A fitted model's guesses for known or invented materials:

According to ML-r²SCAN, Ba3La2YCu7S11 [P2/c] has a CBM effective mass of 0.82 m₀.

At the ML-r2SCAN+rVV10 level, N14H14Hf [Cc, no. 9] shows a CBM effective mass of 9.1 m₀.

According to ML-r²SCAN, Sr7ThAl2Te2O18 [R32] has a CBM effective mass of 0.60 m₀.

According to ML-r²SCAN, CsNa3Ca8Sc4O16 [P2_1/c, no. 14] has a CBM effective mass of 0.96 m₀.

According to ML-r2SCAN+rVV10, CuCd2AlTe4 [I-4, no. 82] has a CBM effective mass of 0.118 m₀.

At the ML-r²SCAN level, NaSc2Al14SnBiO29 [P-1, no. 2] shows a CBM effective mass of 1.03 m₀.

At the ML-r²SCAN level, Ca6Dy2Cr3O18 [F222, no. 22] shows a CBM effective mass of 8.4 m₀.

At the ML-r²SCAN level, Sr5Al2F16 [Ccce, no. 68] shows a CBM effective mass of 0.56 m₀.

According to ML-r2SCAN+rVV10, C8H8Br2O2 [P2_1/c, no. 14] has a CBM effective mass of 4.2 m₀.

At the ML-r2SCAN+rVV10 level, Cd(OH)F [P6_3mc, no. 186] shows a CBM effective mass of 0.38 m₀.

According to ML-r2SCAN+rVV10, Rb3InAs2 [Ibam] has a CBM effective mass of 0.162 m₀.

According to ML-r²SCAN, Rh3Sn4Sb3O20 [Cmm2] has a CBM effective mass of 0.42 m₀.

At the ML-r²SCAN level, YTiTaO6 [P312, no. 149] shows a CBM effective mass of 3.9 m₀.

At the ML-r²SCAN level, InGaAl2S4 [I422] shows a CBM effective mass of 0.40 m₀.

According to ML-r²SCAN, Sr2Al2O5 [Pbca, no. 61] has a CBM effective mass of 0.44 m₀.

According to ML-r2SCAN+U, ZnMoF5 [P2_1/c, no. 14] has a CBM effective mass of 0.63 m₀.